Machine-learning estimates, not calculations

1. NbB(010) grown on Al5C3N(0001): ML-estimated r2SCAN+rVV10 (remark: this method failed a lab check: work of separation) separation work 2.27 J/m²
2. Sc2C(0001) grown on YNi2(111): ML-estimated r2SCAN+rVV10 separation work 2.54 J/m²
3. Zr5Si3(0001) grown on AlN(10-10): ML-estimated r2SCAN+rVV10 (remark: this method failed a lab check: work of separation) separation work 2.4 J/m²
4. Pmmn Cu3Sn(001) on Pm-3m TiIr3(100): ML-estimated r2SCAN+rVV10 separation work 3.74 J/m²
5. HoHg(111) grown on RbLaS2(10-14): ML-estimated r2SCAN+rVV10 (remark: this method failed a lab check: work of separation) separation work 1.1 J/m²
6. Pnma Ir3Si4(100) on R-3m LiPb(10-11): ML-estimated r2SCAN+rVV10 separation work 1.99 J/m²
7. Ti3Ge(101) grown on InBi(102): ML-estimated r2SCAN+rVV10 separation work 1.93 J/m²
8. ZrTe2(0001) grown on Ti2Se(110): ML-estimated r2SCAN+rVV10 separation work 1.62 J/m²
9. MoB(001) grown on FePt(001): ML-estimated r2SCAN+rVV10 separation work 5.42 J/m²
10. NiAs(10-10) grown on Bi12SiO20(110): ML-estimated r2SCAN+rVV10 (remark: this method failed a lab check: work of separation) separation work 0.74 J/m²
11. LiZnN(110) grown on ferroelectric orthorhombic ZrO2(100): ML-estimated r2SCAN+rVV10 separation work 1.32 J/m²
12. hexagonal Co(0001) grown on Bi2Te2S(0001): ML-estimated r2SCAN+rVV10 (remark: this method failed a lab check: work of separation) separation work 0.98 J/m²